Rough figures, taken from calculations and perturbed at random

- 4H-SiC (P63mc), Ga on Si's site next to a vacancy of C: approximate HSE06 binding energy Eb for Ga_Si⁻¹ + V_C⁰ -> (Ga_Si–V_C)⁻¹ (energy released on pairing) 0.89 eV